Rough figures, taken from calculations and perturbed at random

Compound & Symmetry & Case & Method & Remark & Result \\
\hline
C & Fd-3m, No. 227 & substitutional aluminum dopant adjacent to a native carbon interstitial (Al_C–C_i) & approximate HSE06 & the host may rearrange around Al_C–C_i(-3) & binding energy Eb (Fermi level at the conduction band minimum, positive means attraction) 2.13 eV \\
α-quartz SiO2 & P3_221, No. 154 & gallium substituting for silicon adjacent to phosphorus substituting for silicon (Ga_Si–P_Si) & approximate HSE06 & - & binding energy Eb ((Ga_Si–P_Si)⁰ from Ga_Si⁻ + P_Si⁺, positive means attraction) 1.44 eV \\
B4 ZnO & - & aluminum substituting for zinc adjacent to lithium substituting for zinc (Al_Zn–Li_Zn) & approximate HSE06 & Li_Zn probably holds its hole too weakly here & binding energy Eb ((Al_Zn–Li_Zn)⁰ from Al_Zn⁺ + Li_Zn⁻, positive means attraction) 0.09 eV \\
corundum (Al2O3) & - & carbon substituting for aluminum adjacent to an oxygen-site vacancy (C_Al–V_O) & approximate HSE06 & C_Al–v_O(+3) may not be converged; C_Al–v_O can rearrange into a lower defect & (3+/+) level relative to the valence band maximum 3.11 eV \\
diamond cubic Si & - & substitutional zinc dopant adjacent to the chromium interstitial (Zn_Si–Cr_i) & approximate HSE06 & - & binding energy Eb (neutral pair from neutral constituents, positive means attraction) 2.88 eV \\
TaC & Fm-3m, No. 225 & hydrogen hopping between interstitial positions, rock-salt & approximate r2SCAN & - & ΔEm for 3D migration 0.15 eV \\
ordered Hf0.5Zr0.5O2 & Pc, No. 7 & gallium hopping between interstitial positions, ordered ferroelectric, q=+3 & approximate HSE06 & - & migration energy barrier along the [1 0 0] direction 2.08 eV \\
monoclinic ZrO2 & P2_1/c, No. 14 & calcium substituting for zirconium adjacent to strontium substituting for zirconium (Ca_Zr–Sr_Zr) & approximate HSE06 & the host may rearrange around Ca_Zr–Sr_Zr(+1); a lower state of Ca_Zr–Sr_Zr(+1) may be missing; the host may rearrange around Ca_Zr(0); the host may rearrange around Sr_Zr(0) & binding energy Eb ((Ca_Zr–Sr_Zr)⁺ from Ca_Zr⁰ + Sr_Zr⁰ + h⁺, positive means attraction) 2.27 eV \\
Si3N4 & P6_3/m, No. 176 & tin hopping between interstitial positions, β-phase, q=0 & approximate r2SCAN & - & migration energy barrier along the [0 0 1] direction 0.32 eV \\
beta-Ga2O3 & C2/m, No. 12 & magnesium substituting for gallium adjacent to zinc substituting for gallium (Mg_Ga–Zn_Ga) & approximate HSE06 & - & (0/-) level relative to the valence band maximum 1.26 eV \\
rutile GeO2 & - & germanium-site vacancy (V_Ge) & approximate HSE06 & v_Ge(-4) may not be converged; v_Ge can rearrange into a lower defect & (3-/4-) level relative to the valence band maximum 2.27 eV \\
In2O3 & Ia-3 & F migration by the vacancy mechanism, bixbyite, on O's site, paired with a vacancy of O, charge +3 & approximate HSE06 & The guest and the vacancy have formal charges of one sign, so they may repel, and be kept together only by the definition & ΔEm for 3D migration 0.91 eV \\
zinc-blende GaSb & F-43m & interstitial H & approximate HSE06 & the host may rearrange around H_i(-1) & (+/-) level's depth below the conduction band minimum 0.36 eV \\
CaF2 & Fm-3m, No. 225 & lanthanum substituting for calcium adjacent to sodium substituting for calcium (La_Ca–Na_Ca) & approximate HSE06 & - & binding energy Eb ((La_Ca–Na_Ca)⁰ from La_Ca⁺ + Na_Ca⁻, positive means attraction) 0.33 eV \\
o-HfO2 & Pca2_1, No. 29 & lanthanum substituting for hafnium adjacent to zirconium substituting for hafnium (La_Hf–Zr_Hf) & approximate HSE06 & the host may rearrange around La_Hf–Zr_Hf(+1) & (+/0) level relative to the valence band maximum 0.56 eV \\
zinc-blende CdTe & F-43m, No. 216 & silver substituting for cadmium adjacent to a cadmium-site vacancy (Ag_Cd–V_Cd) & approximate HSE06 & Ag_Cd–v_Cd can rearrange into a lower defect & (-/2-) level relative to the valence band maximum 1.41 eV \\